Estimates, from a fitted model

Columns: ML-estimated thermal conductivity k [W/(m K)]; ML-estimated formation enthalpy [eV/atom]; ML-estimated characteristic Debye temperature [K]; ML-estimated highest phonon frequency [wavenumbers]
Dy3BiPb3O12 | 1.3, -2.2, 337, 661
Zn3Sn3B2As7P | 2.8, -0.18, 322, 622
PdNiSb | 25, -0.38, 262, 236
Cu2ZrF8 | 1.8, -2.8, 324, 681
La18Mn3Ge2Sb6As2 | 0.8, -1.0, 189, 203
Ni2V2H4BaO10 | 2.4, -1.9, 427, 2077
Mg0.74Zn0.26O (No. 225) | 10, -2.8, 770, 537
Nb2Te | 7.7, -0.35, 279, 238
Sn0.98Pb0.02C | 62, 0.50, 444, 690
Ti2NiO5 | 3.9, -2.8, 614, 792
ZnCo2S4 | 5.5, -0.62, 399, 392
Fe2NiTe4 | 5.3, -0.21, 217, 244
NdTeBr | 1.1, -1.9, 179, 173
PTe5 | 2.5, 0.04, 130, 359
Rb3BSe3 | 0.76, -1.1, 133, 820
Sc2Cu4As3 | 4.6, -0.66, 287, 268